In15Ti5Ca6Ba18N4 (P3m1) by ML-r2SCAN meta-GGA -> plasma energy ħω_p 1.2 eV
Ca6RbP4N3 (Cm) by ML-r2SCAN+rVV10 (remark: without LO-TO splitting) -> highest-frequency Γ mode without LO–TO splitting 1111 cm-1
InSe (P63/mmc), substitutional As impurity at the Se site by ML-r2SCAN+rVV10 with HSE06 band edges (remark: further charges may be stable) -> (+1/0) thermodynamic transition level above the valence band edge 0.0 eV
LaSn3/GaN(000-1) contact by ML-r2SCAN meta-GGA -> interface energy 0.9 J m⁻²
NiTe2(0001)/MgCN2(11-20) interface by ML-r2SCAN+rVV10 with HSE06 band edges (remark: this method failed a lab check) -> Ec − EF at the interface 3.7 eV
non-crystalline Ge14Se60S26 by ML-r2SCAN with HSE06's shift (remark: a learned potential made the glass; this method failed a lab check) -> estimated Tauc optical gap 1.8 eV
NiCa6N5 (P63/mcm), N-site vacancy by ML-HSE06 hybrid DFT (remark: further charges may be stable) -> (0/-1) thermodynamic transition level above the valence band edge 1.7 eV
ZnIr9Zr2 (P4/mmm) by ML-HSE06 hybrid DFT -> estimated band gap 0.0 eV
monolayer HfSe2 on Ir(100) by ML-r2SCAN+rVV10 -> energy per unit area to separate the interface into unrelaxed slabs 1.5 J m⁻²
Ag3Pd2Sr (P6/mmm), (30-31) face by ML-r2SCAN meta-GGA -> work function φ 3.7 eV
C5H4N2Se5Ba (P21/c) by ML-r2SCAN+rVV10 -> electron effective mass 1.9 m₀
RhHfSb (Cm) by ML-r2SCAN meta-GGA -> bulk modulus 151 GPa
MgAu(110)/CaH2(001) interface by ML-r2SCAN+rVV10 (remark: this method failed a lab check) -> ideal work of separation (W_sep) 1.0 J m⁻²
non-crystalline 86TiO2–14GeO2 (mol%) by ML-r2SCAN+rVV10 (remark: a learned potential made the glass) -> formation energy -3.1 eV atom⁻¹
La2Mg4O9 (P21) by ML-r2SCAN meta-GGA -> effective mass of holes 6 m₀
ScAl3(111)/Ni3Se2(10-11) interface, fit 2 by ML-r2SCAN+rVV10 (remark: this method failed a lab check) -> ideal work of separation (W_sep) 1.8 J m⁻²
monolayer MoSSe (S side down) on TaN(100) by ML-r2SCAN+rVV10 with HSE06 band edges (remark: this method failed a lab check) -> Ec − EF at the interface 0.4 eV
MoRuBa3LiO9 (R3m) by ML-r2SCAN+U, with HSE06's ε∞ -> static dielectric constant ε0 25
Mg3Ti6Zn3PO19 (P1) by ML-r2SCAN+rVV10 -> bulk modulus 154 GPa
MgRu/Al2O3, with 2 interfacial O atoms per nm² by ML-r2SCAN meta-GGA (remark: a learned potential made the glass) -> work per unit area to separate the interface without relaxation 2.5 J m⁻²
Nb3Al2C(110)/TaRuSb(110) interface by ML-r2SCAN+rVV10 with HSE06 band edges (remark: this method failed a lab check) -> Ec − EF at the interface 0.6 eV
Cr3Ge/H-terminated diamond(111) contact by ML-r2SCAN with HSE06 band edges (remark: this method failed a lab check) -> Ec − EF at the interface 4.8 eV
Ni2B on InAlAs2(110) by ML-r2SCAN meta-GGA -> interface energy 1.2 J m⁻²
Mo(110)/Pt-terminated PtCoO2(0001) (delafossite type) by ML-r2SCAN+rVV10 (remark: this method failed a lab check) -> separation work 6.3 J m⁻²